Ru2SmSi2 (space group P4/nmm, tetragonal) was studied in ML-DFT (r2SCAN), where its plasma energy equals 4.1 eV.
rhombohedral GeTe(11-20) on top of AlSb(110) was studied in ML-r2SCAN+rVV10 with HSE06 band edges, where its VBO (GeTe − AlSb) equals 0.4 eV.
AlN(0001) covered by Li was studied in ML-DFT (r2SCAN), where its areal energy density of the interface equals 1.3 J/m2.
Within ML-DFT (r2SCAN), NaY4B6 (space group P-6m2) is found to have a ρ(300 K) of 43 micro-ohm cm.
Within ML-DFT (r2SCAN), amorphous Si83Sc12Al5 oxide (remark: a learned potential made the glass) is found to have an estimated bandgap with tail states of 4.6 eV.
A substitutional P impurity at the N site in CaBa2Si6O6N6 (space group R-3, rhombohedral) was studied in ML-r2SCAN with HSE06 band edges (remark: further charges may be stable), where its (0/+1) level relative to the valence band maximum equals 1.3 eV.
monolayer PdSe2 contacted by NiSi2(110) was studied in ML-r2SCAN+rVV10 with HSE06 band edges (remark: this method failed a lab check), where its Schottky barrier height for electrons equals 1.0 eV.
amorphous As43Ta39Mg14Ti4 oxynitride with 31% N was studied in ML-DFT (r2SCAN) (remark: a learned potential made the glass), where its estimated bandgap with tail states equals 2.4 eV.
Within ML-r2SCAN+rVV10, monolayer Bi2Se3 on MoSi2(110) is found to have a rigid work of separation of 1.2 J/m2.
Within ML-r2SCAN+rVV10, the (40-1) surface of Co3FeTe (space group C2/m, monoclinic) is found to have a work function φ of 4.4 eV.
amorphous Fe69Zr16W15 was studied in ML-DFT (r2SCAN) (remark: a learned potential made the glass; the modulus is about 15% above a fully relaxed glass's), where its E-modulus equals 132 GPa.
Tl2Mg3BaSi2O10F2 (space group C2, monoclinic) (temperature: 300) was studied in ML-DFT (r2SCAN), where its r2SCAN-BTE orientationally averaged lattice thermal conductivity at room temperature in the isotopically pure limit equals 2.0 W/mK.
Interstitial Ca in TiCaN2 (space group I4_1/amd, tetragonal) (at the allowed chemical potentials that minimize its formation energy) was studied in ML-r2SCAN with HSE06 band edges (remark: further charges may be stable), where its formation energy (E_F = E_g/2) equals 4.2 eV.
Within ML-HSE06 + SOC, Si0.8125Ge0.1875/Si0.96875Ge0.03125 on Si0.25Ge0.75(001) (remark: this method failed a lab check) is found to have a VBO (Si0.8125Ge0.1875 − Si0.96875Ge0.03125) of 0.1 eV.
amorphous Fe74Zr18B8 was studied in ML-DFT (r2SCAN) (remark: a learned potential made the glass; the modulus is about 15% above a fully relaxed glass's), where its E-modulus equals 123 GPa.
The (01-12) surface of Ti3Gd (space group R-3m, rhombohedral) was studied in ML-DFT (r2SCAN), where its surface energy σ equals 1.4 J/m2.
Zn7MgO8 (space group P3m1, trigonal) was studied in an ML model of an optimally tuned hybrid with spin-orbit coupling, where its estimated energy gap equals 3.7 eV.
amorphous hafnium lanthanum oxynitride (Hf0.93La0.07O1.684N0.187) was studied in ML-r2SCAN+rVV10 (remark: a learned potential made the glass), where its E-modulus equals 147 GPa.
Au at infinite dilution in antimony (space group R-3m, rhombohedral) was studied in ML-r2SCAN+rVV10, where its enthalpy of solution from the pure element equals 0.6 eV.
amorphous Mo61Ga39 oxide was studied in ML-r2SCAN+rVV10 (remark: a learned potential made the glass), where its per-atom formation energy equals -2.2 eV atom⁻¹.
Within ML-RPBE, the (100) surface of Rh4Ga2Ce (space group Immm, orthorhombic) is found to have a DFT-RPBE adsorption energy E_ads of N of -0.3 eV.
amorphous yttrium scandium silicon oxynitride (Y0.38Sc0.34Si0.28O1.497N0.096) was studied in ML-DFT (r2SCAN) (remark: a learned potential made the glass), where its ΔE_form equals -3.4 eV atom⁻¹.
Within ML-r2SCAN+rVV10 with HSE06 band edges, Fe(110) on LaAlO3(10−14) (rhombohedral perovskite structure) is found to have a Schottky barrier height for electrons of 1.3 eV.
The (001) surface of Ca2Mg3S5 (space group I-4m2, tetragonal) was studied in ML-r2SCAN+rVV10, where its surface energy σ equals 0.6 J/m2.
Tl2Ga2Se3S (space group C2) was studied in ML-HSEsol, where its ε(0) equals 21.
Within ML-DFT (r2SCAN), La2BiV2O8(PO4) (space group C2) (remark: without LO-TO splitting) is found to have a highest phonon wavenumber at q = 0 (without LO–TO splitting) of 1036 cm-1.
Within ML-r2SCAN with HSE06 band edges, F on S's site in IrPS (space group P213) (in the growth that favours it most) (remark: further charges may be stable) is found to have a formation energy (E_F = E_g/2) of 1.9 eV.
amorphous silicon aluminum titanium oxynitride (Si0.67Al0.27Ti0.06O1.221N0.429) was studied in ML-DFT (r2SCAN) (remark: a learned potential made the glass), where its ε_s equals 6.7.
Within ML-r2SCAN with HSE06 band edges, the S vacancy in IrYTeS2 (space group Pnma, orthorhombic) (at the allowed chemical potentials that minimize its formation energy) (remark: further charges may be stable) is found to have a formation energy (E_F = E_g/2) of 1.9 eV.
Hf3La4O12 (space group R-3, rhombohedral) was studied in ML-HSEsol, where its enthalpy of formation equals -3.7 eV atom⁻¹.
Within ML-DFT (r2SCAN), the (210) surface of SnPdAg2 (space group F-43m, cubic) is found to have a work function φ of 4.4 eV.
Within ML-r2SCAN+rVV10, Pt(111) deposited on BeSiN2(010), lattice match 3 (remark: this method failed a lab check) is found to have a work of separation W_sep of 2.6 J/m2.